ML-r2SCAN+rVV10 predicts that two-layer VO(OH)<sub>2</sub> (remark: this method failed a lab check) has a work of separation of 0.933 J/m².
ML-r2SCAN+rVV10 predicts that the (013) facet of sodium calcium indium nitride NaCaIn<sub>4</sub>N<sub>4</sub> (#10) has a surface energy of 1.02 J/m².
ML-DFT-r2SCAN gives the potassium sodium telluride K<sub>2</sub>Na<sub>2</sub>Te<sub>5</sub> (#63) a bulk modulus of 17.0 GPa.
ML-r2SCAN+rVV10 gives the (0001) facet of silver scandium selenide AgScSe<sub>2</sub> (#166) an ionization energy of 4.59 eV.
ML-DFT-r2SCAN predicts that FePtSbO<sub>6</sub> (#163) (at T = 300 K) has an isotopically pure lattice thermal conductivity of 14.0 W/(m K).
ML-DFT-r2SCAN predicts that Al<sub>4</sub>MoIrSe<sub>5</sub>O<sub>5</sub> (#12) has a predicted band gap of 0.10 eV.
ML-DFT-r2SCAN gives an In<sub>3</sub>Ni gate on amorphous ZrO<sub>2</sub>, interfacial oxygen 4.5 nm⁻² (remark: a learned potential made the glass) a unrelaxed work of separation of 2.33 J/m².
ML-r2SCAN, quasi-harmonic to first order gives the neodymium beryllium oxide NdBe<sub>2</sub>O<sub>5</sub> (#107) a mean linear thermal expansion at 300 K by r2SCAN of 5.8 10⁻⁶/K.
ML-DFT-r2SCAN predicts that a neutral Ba vacancy in BaSb<sub>7</sub>O<sub>9</sub> (#123) (Ba-rich regime) has a formation energy of 5.63 eV.
ML-r2SCAN+U+rVV10 gives (NiO)<sub>2</sub>(SO<sub>3</sub>)<sub>2</sub>·5H<sub>2</sub>O (#15) a bulk modulus of 50.7 GPa.
ML-r2SCAN+rVV10 gives Al<sub>0.66</sub>Y<sub>0.23</sub>Si<sub>0.11</sub>O<sub>1.55</sub> glass (remark: a learned potential made the glass) a density of 3.60 g/cm³.
ML-DFT-r2SCAN gives Y<sub>9</sub>Co<sub>6</sub>Sn<sub>2</sub>Au intermetallic (#22) a formation energy of -0.35 eV per atom.
ML-r2SCAN+rVV10 gives CdBi3 (P4/nmm) a bulk modulus of 43.5 GPa.
ML-DFT-r2SCAN gives AlSb (R-3m) (remark: without LO-TO splitting) a highest zone-center phonon of 324 cm⁻¹.
ML-r2SCAN with HSE06 band edges gives Al on the Ga site in ordered Ga<sub>0.875</sub>Al<sub>0.125</sub>As (#216) (growth conditions giving the lowest defect formation energy) (remark: further charges may be stable) a formation energy with Fermi level in mid gap of -0.03 eV.
ML-r2SCAN+rVV10 gives a neutral I vacancy in Cr<sub>2</sub>Se<sub>2</sub>IBr (#4) (I-rich regime) a formation energy of 2.28 eV.